Machine-learning estimates, not calculations

cubic LaCd(100) with a cubic ZrRu(111) overlayer / ML-r²SCAN+rVV10 / ideal work of separation: 3.65 J m⁻²
cubic Li2Te(111) with a tetragonal Y2BiO2(103) overlayer / ML-r²SCAN+rVV10 (remark: this method failed a lab check: work of separation) / ideal work of separation: 0.65 J m⁻²
Im-3m Nb(110) on Pbcn V2C(010) / ML-r²SCAN+rVV10 / ideal work of separation: 4.93 J m⁻²
α-Mg3Sb2(01-11) with a fcc Co(111) overlayer / ML-r²SCAN+rVV10 (remark: this method failed a lab check: work of separation) / ideal work of separation: 1.74 J m⁻²